Surrogate-model predictions

α-quartz SiO$_{2}$ (P3$_{2}$21, #154), Cd–S defect pair ($\mathrm{Cd_{Si}}$–$\mathrm{S_{O}}$) by ML-predicted HSE06 (remark: shallow levels aren't counted) → (+/2+) level relative to the valence band maximum 1.68 eV
bixbyite In$_{2}$O$_{3}$ (Ia-3, #206), Br–Zr defect pair ($\mathrm{Br_{O}}$–$\mathrm{Zr_{In}}$) by ML-HSE06 (remark: shallow levels aren't counted) → (2+/4+) level relative to the valence band maximum 0.1 eV
m-HfO$_{2}$, P–Ti defect pair ($\mathrm{P_{O}}$–$\mathrm{Ti_{Hf}}$) by ML-predicted HSE06 (remark: shallow levels aren't counted) → (2-/-) level relative to the valence band maximum 4.32 eV
2H-MoS$_{2}$, B–Ti defect pair ($\mathrm{B_{Mo}}$–$\mathrm{Ti_{Mo}}$) by ML-HSE06 (remark: shallow levels aren't counted) → (-/0) level relative to the valence band maximum 0.16 eV
beta-Si$_{3}$N$_{4}$, Ba–Nb defect pair ($\mathrm{Ba_{Si}}$–$\mathrm{Nb_{Si}}$) by ML-HSE06 (remark: shallow levels aren't counted) → (-/0) level relative to the valence band maximum 1.9 eV
diamond cubic Si, F–Na defect pair ($\mathrm{F_{i}}$–$\mathrm{Na_{i}}$) by ML-predicted HSE06 (remark: shallow levels aren't counted) → (0/2+) level relative to the valence band maximum 0.32 eV
wurtzite AlN (P63mc), Ti on Al's site next to interstitial Mn by estimated HSE06 (remark: shallow levels aren't counted) → (3+/4+) level relative to the valence band maximum 0.13 eV
beta-Ga$_{2}$O$_{3}$ (C2/m, #12), F–Na defect pair ($\mathrm{F_{O}}$–$\mathrm{Na_{i}}$) by surrogate HSE06 (remark: shallow levels aren't counted) → (0/2+) level relative to the valence band maximum 4.16 eV